At the ML-r²SCAN+rVV10 level, SrAsTe2 in P21/c shows an electron effective mass of 0.47 electron masses.
According to ML-r2SCAN, a dilute Sb solute in Au in Fm-3m has a heat of solution from its element of 0.60 eV.
According to ML-r²SCAN+rVV10, the (02-3) face of ordered SrSe0.75Te0.25 in P-1 has an ionization energy of 4.69 eV.
According to ML-r²SCAN+D3, Si6Sb25Se69 glass (remark: a learned potential made the glass) has a formation energy of -0.16 eV/atom.
At the ML-r2SCAN level, the (112) face of PtZr3 in I4/mmm shows a surface energy of 1.71 J/m².
According to ML-r2SCAN, (In2O3)0.587(SiO2)0.238(ZrO2)0.175 glass (remark: a learned potential made the glass) has a static dielectric constant of 15.1.
At the ML-HSE06 level, Tl2Ra2UO2S4 in P-1 shows an estimated band gap of 2.24 eV.
At the ML-HSE06 level, the (100) surface of TaSbO4 in I41md (from the bulk band edges) shows an ionization energy of 6.46 eV.
According to ML-r2SCAN, the (010) surface of Sc4RuC4 in C2/m has a work function of 3.50 eV.
At the ML-r2SCAN level, ordered Ta0.5Nb0.5O2 in C2/m shows a hole mass of 1.72 m_e.
According to ML-r²SCAN+U+rVV10, CoF5Zn in P2_1/c (remark: without LO-TO splitting) has a highest zone-center phonon of 626 cm⁻¹.
At the ML-HSE06 level, the (01-12) face of Cr3O12Sc2 in R-3 (from the bulk band edges) shows an ionization energy of 9.78 eV.
According to ML-r2SCAN, amorphous Si85Zr15 oxynitride with 51% N (remark: a learned potential made the glass) has a static dielectric constant of 8.4.
According to ML-r2SCAN, the (111) surface of Ti4CoGa7Al4 in P-42m has a surface energy of 1.52 J/m².
At the ML-r²SCAN+rVV10 level, Hf7Sb25Se68 glass (remark: a learned potential made the glass) shows a density of 5.31 g/cm³.
According to ML-r2SCAN, Ni3O8Ta2 in Pbam has a formation energy of -2.20 eV per atom.
At the ML-r2SCAN level, a-Si32.8Al5.3O38.4N23.5 (remark: a learned potential made the glass) shows a static dielectric constant of 6.10.
At the ML-HSE06 + SOC level, an Al0.1875Ga0.8125Sb/Cd0.875Mg0.125S0.3125Se0.6875 heterostructure, strained to GaSb (001) (remark: this method failed a lab check) shows a hole barrier from the first layer into the second of 1.58 eV.
At the ML-PBEsol level, the (010) face of Al4Gd2O9 in Pbam shows an ionization energy of 5.24 eV.
At the ML-r2SCAN level, Hf15N15O9Ti in R3 shows an electron effective mass of 2.16 electron masses.
According to an ML model of a dielectric-dependent hybrid + SOC, a LaSc0.75In0.25O3/SrZr0.75Sn0.25O3 heterostructure, strained to KTaO3 (001) (remark: this method failed a lab check) has an electron barrier from the first layer into the second of -0.68 eV.
According to ML-r²SCAN with HSE06 band edges, Nb on Hf's site in Li2SrHfO4 in I-42m (remark: further charges may be stable) has a transition level above valence band (0/-1) of 5.23 eV.
At the ML-r²SCAN+rVV10 level, the (100) face of Pd2Sc2Sn in P4/mbm shows a surface energy of 1.64 J/m².
At the ML-PBEsol level, the (011) face of ScSnZr2 in Cmcm shows a work function of 3.70 eV.
According to ML-HSE06, S4TaTi in C2/m has an estimated band gap of 0.00 eV.
According to ML-r2SCAN, Cs4NbO4 in I-4 has a plasma frequency of 1.03 eV.
At the ML-r2SCAN level, Fr2Pu2Cu2NiO12 in R3 shows a formation energy of -1.73 eV per atom.
At the ML-HSE06 level, the (001) face of CuFeO3SeSr2 in P4/nmm (from the bulk band edges) shows an ionization energy of 4.66 eV.
At the ML model of a learned potential level, Ge14Si17Te53Se16 glass shows a density of 4.49 g/cm³.
According to ML-HSE06, the (010) face of CdCuF7Fe in P2_1/c (from the bulk band edges) has an ionization energy of 9.60 eV.
According to ML-r²SCAN+rVV10 with HSE06 band edges, Bi(0001) deposited on olivine-type Mg2SiO4(100) has an electron barrier of 4.04 eV.
At the ML-r2SCAN level, Li4O12Sb3Ta in R3 shows a hole mass of 5.2 m_e.